None of the values below was calculated or measured; each is a machine-learned estimate of what the named method would yield. Some random noise has been added.

With exchange and correlation described by ML-predicted DFT-HSE06, the E$_b$ (isolated defects minus complex) for neutral defects for Cr on Ge's site next to Re on Ge's site in diamond-cubic Ge (Fd-3m) is 1.8 eV.
ML-predicted DFT-HSE06 binding energy (isolated defects minus complex) for neutral defects for the Ni_i-Cl_F complex in fluorite calcium fluoride: 0.60 eV.
ML-predicted DFT-r2SCAN puts the work of separation (relaxed, with the impurity staying on whichever surface gives the lower energy) for Ag(001) deposited over a sheet density of 1.2e15 nitrogen atoms per cm² on fluorite-structured CaF₂(111) (remark: not checked against measurements) at 0.05 J/m2.
System: Sc_Si-N_i in 4H-silicon carbide (P63mc); functional: ML-predicted DFT-HSE06; E_bind (isolated defects minus complex) for neutral pair from neutral constituents: about 1.4 eV.
